Machine-learning estimates, not calculations

In2O3 (Ia-3), P migration by the interstitial mechanism, bixbyite, charge +3; surrogate HSE06; migration barrier 1.51 eV